Rough figures, taken from calculations and perturbed at random.

Approximate r²SCAN puts the unrelaxed work of separation for crystalline Mo3Hf on amorphous HfSiO4 with 4.5 O/nm² between them (remark: a learned potential made the glass) at 1.94 J/m².
Next is rock-salt LiH(100) on InSe(0001) (P63/mmc), where approximate r2SCAN+rVV10 puts the work of separation at 0.08 J/m².
Note on Ge on (111) Si with C substitution for either Ge or Si at the interface (1.95×10¹⁴ atoms/cm²): partition energy (inside Ge less inside Si) with approximate r²SCAN is about 0.2 eV.
Using approximate HSE06 + spin-orbit coupling, we find that the electron barrier from the first layer into the second for CdS0.6875Te0.3125/ZnS0.0625Te0.9375 on ZnTe(001) is 1.0 eV.
Using approximate HSE06 + spin-orbit coupling, we find that the shift of the electron barrier for As_Si at the a-Ti0.50Si0.50/Si contact (sample 1, plane 1, site 4, neighbours: 4 Ti, 3 Si) is about 0.14 eV.
Using approximate r2SCAN+rVV10 with HSE06 band edges, we find that the conduction offset (film less substrate) for P4/nmm LiOH(001) on I4/mmm Ba2ZrS4(001) is 2.12 eV.
With approximate HSE06 + spin-orbit coupling, the segregation energy from the bulk for S_i in the a-Ti0.50Si0.50 layer of a contact to Si (site 1, coordination 1 Ti + 5 Si, wide sample #4) is -2.33 eV.
As for a-Ti0.50Ge0.50/Ge contact sample 2 with interstitial B in the film (site 1, neighbors: 3 Ti, 5 Ge), the segregation energy from the bulk with approximate HSE06 (VASP, unrelaxed, k points: 2) comes out at -0.9 eV.
Note that the approximate HSE06 migration barrier (in all three dimensions) for interstitial Cl diffusion in bixbyite indium oxide (Ia-3, q = +1) is 1.27 eV.
Within the approximate HSE06 approximation, the binding energy (positive if they attract) (S_Si(+1) + O_i(0) → S_Si–O_i(+1)) for the (S_Si–O_i) defect complex in diamond cubic silicon takes the value 0.2 eV.
System: diffusion of O-site S via O vacancies in rhombohedral lanthanum aluminate (R-3c, q = +2); functional: approximate HSE06; migration barrier (in all three dimensions): 0.7 eV.
Method: approximate HSE06 + spin-orbit coupling; property: hole barrier from the first layer into the second; structure: the AlAs–Al0.3125Ga0.6875As0.875Sb0.125 heterointerface (substrate: AlAs0.9375P0.0625(001)); value: -0.55 eV.
